According to ML-r2SCAN+rVV10 with HSE06 band edges, F-43m BeSe(100) on P42/nmc ZrO2(100), fit 2 has a valence offset (film less substrate) of 3.19 eV. According to ML-r²SCAN, the (010) surface plane of Ca2P2Se6 (space group P21/c) has an ionization energy of 6.03 eV.